These calculated values have been blurred a little, so none is exact.

When a TaN (100) [Fm-3m]/PdSb2 (100) [Pa-3] stack is treated with approximate r2SCAN+rVV10, the work of interfacial separation is 1.1 J m⁻².
For reference, the approximate r2SCAN+rVV10 work of separation (WoS) for Pt (111) in contact with LiF (001) (rock salt structure) (remark: this method failed a lab check: a work of adhesion's change between two substrates) is about 0.66 J m⁻².
[approximate r2SCAN+rVV10] The work of interfacial separation for an Y2Ti2O7 (110) [Fd-3m]/CdS (110) [F-43m] stack is 0.74 J m⁻².
Approximate r2SCAN+rVV10 work of separation (WoS) for Pb (001) in contact with WB (112) (α-MoB structure): 1.39 J m⁻².
For a SrZrO3 (110) [Pm-3m]/ZnSe (110) [F-43m] stack, approximate r2SCAN+rVV10 gives the work of interfacial separation as about 1.27 J m⁻².
Result for P4/mmm MnIr(110) on I4/mmm Y2BiO2(101), approximate r2SCAN+rVV10 level, work of interfacial separation: about 2.1 J m⁻².
The approximate r2SCAN+rVV10 value of the work of interfacial separation for a BN (0001) [P6_3/mmc]/CdSe (110) [F-43m] stack is about 0.3 J m⁻².
Note that the approximate r2SCAN+rVV10 work of interfacial separation for a Gd3BiO3 (001) [C2/m]/SiO2 (110) [I-42d] stack is 2.5 J m⁻².
The value we adopt for the approximate r2SCAN+rVV10 work of interfacial separation of a LaRu2 (110) [Fd-3m]/HfGeTe4 (010) [Cmc2_1] stack (remark: this method failed a lab check: work of separation) is about 1.32 J m⁻².
Q: What is the approximate r2SCAN+rVV10 work of interfacial separation for Amm2 BaTiO3(010) on Immm Sr2PdO3(001)? A: about 1.21 J m⁻².
According to approximate r2SCAN+rVV10, the work of separation (WoS) for Sr(111) on Nb2O5(111) (B-type pentoxide structure) (remark: this method failed its lab check) equals about 2.1 J m⁻².
What does approximate r2SCAN+rVV10 give for the work of separation (WoS) of Zn (0001) in contact with SiO2 (001) (α-cristobalite structure) (remark: this method failed a lab check: a work of adhesion's change between two substrates)? about 0.69 J m⁻².
Note that the approximate r2SCAN+rVV10 work of separation (WoS) for Ir (001) in contact with Li3PO4 (110) (lithiophosphate structure) (remark: this method failed a lab check: a work of adhesion's change between two substrates) is about 0.49 J m⁻².
The approximate r2SCAN+rVV10 functional places the work of interfacial separation for P-4m2 AlInAs2(100) [zincblende (110)] on P3121 GeO2(10-11) at about 0.23 J m⁻².
The approximate r2SCAN+rVV10 prediction for the work of interfacial separation of Pm-3m MgPd(111) on Fm-3m K2Te(111) (remark: this method failed a lab check: work of separation) is about 0.44 J m⁻².
The approximate r2SCAN+rVV10 prediction for the work of interfacial separation of a SrZn2As2 (0001) [P-3m1]/ScTaO4 (010) [P2/c] stack is about 1.41 J m⁻².
Applied to a VIr3 (100) [Pm-3m]/Cu2ZnSiTe4 (001) [I-42m] stack (remark: this method failed a lab check: work of separation), approximate r2SCAN+rVV10 gives the work of interfacial separation as 2.5 J m⁻².
Here the work of interfacial separation for a Pt2Ge3 (100) [Pnma]/MoTe2 (0001) [P6_3/mmc] stack (remark: this method failed a lab check: work of separation) is given by approximate r2SCAN+rVV10 as about 0.9 J m⁻².
